Estimated by a model fitted to DFT

When Si on B's site next to interstitial Mn in BN [F-43m] is calculated with ML-HSE (remark: shallow levels aren't counted), the Ec − ε(0/−1) is 0.01 eV. We ran surrogate HSE on interstitial Cr next to interstitial vanadium (V, which isn't a vacancy) in 2H-WS2 [P63/mmc] (remark: shallow levels aren't counted) and found that its ε(+3/+2) − Ev is 0.19 eV. We ran surrogate HSE on carbon incorporated on the nitrogen sublattice complexed with zirconium incorporated on the silicon sublattice (C_N–Zr_Si) in β-Si3N4 and found that its complex binding energy for C_N^• + Zr_Si^× -> (C_N-Zr_Si)^• (energy cost of separating the pair) is -0.3 eV. When carbon incorporated on the oxygen sublattice complexed with an interstitial chlorine atom (C_O–Cl_i) in theta-Al2O3 [C2/m, No. 12] is calculated with ML-predicted HSE (remark: shallow levels aren't counted), the ε(+1/0) − Ev is 3.22 eV. When a boron substitutional complexed with a bromine substitutional (B_C–Br_C) in cubic diamond (C) is calculated with surrogate HSE, the complex binding energy for neutral pair from neutral constituents (energy cost of separating the pair) is 5.59 eV. When Ga on N's site next to La on Al's site in wurtzite AlN [P63mc] is calculated with estimated HSE, the complex binding energy for EF at the VBM (energy cost of separating the pair) is 0.98 eV. When W migration by the interstitial mechanism in Si [Fd-3m] (diamond-cubic, charge +1) is calculated with surrogate r²SCAN, the migration barrier is 1.79 eV. When migration of the vanadium interstitial in 4H-SiC [P6_3mc, No. 186] (triply positive) is calculated with surrogate r²SCAN, the migration barrier is 2.72 eV. We ran estimated HSE on Hf on Sn's site next to Sr on Sn's site in rutile SnO2 [P42/mnm] (remark: shallow levels aren't counted) and found that its ε(+2/+1) − Ev is 0.01 eV. When Zr migration by the vacancy mechanism in GaP [F-43m] (zinc-blende, on Ga's site, paired with a vacancy of Ga, charge -2) is calculated with ML-HSE, the migration barrier is 2.18 eV. When tungsten incorporated on the hafnium sublattice complexed with a hafnium vacancy (W_Hf–V_Hf) in ferroelectric orthorhombic HfO2 is calculated with ML-estimated HSE, the complex binding energy for neutral pair from neutral constituents (energy cost of separating the pair) is 4.12 eV. When I on O's site next to Ti on Ga's site in beta-Ga2O3 [C2/m] is calculated with ML-estimated HSE, the complex binding energy for neutral pair from neutral constituents (energy cost of separating the pair) is 0.04 eV. We ran ML-HSE on silicon incorporated on the zirconium sublattice complexed with a zirconium antisite on the oxygen site (Si_Zr–Zr_O) in monoclinic ZrO2 [P2_1/c, No. 14] and found that its complex binding energy for Si_Zr^× + Zr_O^•••••• -> (Si_Zr-Zr_O)^•••••• (energy cost of separating the pair) is 2.29 eV. When Ta migration by the vacancy mechanism in ZnSe [F-43m] (zinc-blende, on Zn's site, paired with a vacancy of Zn, charge 0) is calculated with ML-estimated r²SCAN, the migration barrier is 1.7 eV. We ran ML-estimated HSE on migration of the titanium interstitial in GaN (singly positive) and found that its migration barrier is 1.86 eV. When lithium incorporated on the zirconium sublattice complexed with lutetium incorporated on the zirconium sublattice (Li_Zr–Lu_Zr) in zircon-type ZrSiO4 is calculated with ML-HSE (remark: shallow levels aren't counted), the ε(+1/0) − Ev is 0.4 eV. When chlorine incorporated on the oxygen sublattice complexed with gallium incorporated on the germanium sublattice (Cl_O–Ga_Ge) in rutile GeO2 [P4_2/mnm, No. 136] is calculated with ML-estimated HSE, the complex binding energy for neutral pair from neutral constituents (energy cost of separating the pair) is 4.21 eV. We ran surrogate HSE on calcium incorporated on the titanium sublattice complexed with tin incorporated on the titanium sublattice (Ca_Ti–Sn_Ti) in anatase TiO2 [I4_1/amd, No. 141] (remark: shallow levels aren't counted) and found that its ε(+1/0) − Ev is 0.77 eV. We ran estimated r²SCAN on Ag migration by the interstitial mechanism in GaAs [F-43m] (zinc-blende, charge +2) and found that its migration barrier is 0.49 eV. We ran estimated HSE on phosphorus incorporated on the silicon sublattice complexed with an interstitial potassium atom (P_Si–K_i) in zinc-blende SiGe [F-43m, No. 216] (ordered alloy structure) (remark: shallow levels aren't counted) and found that its ε(+2/0) − Ev is 0.84 eV. When titanium incorporated on the tin sublattice complexed with an oxygen vacancy (Ti_Sn–V_O) in romarchite (SnO) is calculated with surrogate HSE, the complex binding energy for Ti_Sn^× + V_O^•• -> (Ti_Sn-V_O)^•• (energy cost of separating the pair) is 0.04 eV. When an oxygen antisite on the silicon site complexed with phosphorus incorporated on the silicon sublattice (O_Si–P_Si) in quartz (SiO2) [P3_221, No. 154] is calculated with ML-estimated HSE, the complex binding energy for O_Si^× + P_Si^• -> (O_Si-P_Si)^• (energy cost of separating the pair) is 0.66 eV. When arsenic incorporated on the oxygen sublattice complexed with fluorine incorporated on the nitrogen sublattice (As_O–F_N) in sinoite (Si2N2O) is calculated with ML-estimated HSE (remark: shallow levels aren't counted), the ε(+2/+1) − Ev is 1.05 eV. We ran ML-predicted HSE on Y on Be's site next to a vacancy of Be in wurtzite BeO [P63mc] and found that its complex binding energy for EF at the CBM (energy cost of separating the pair) is 0.08 eV.